# Machine-learning estimates for materials that may not exist

Task: estimate the ML-DFT (r2SCAN) result for La2AgGa3 [Pmm2].
Answer: plasma energy ħω_p 3.1 eV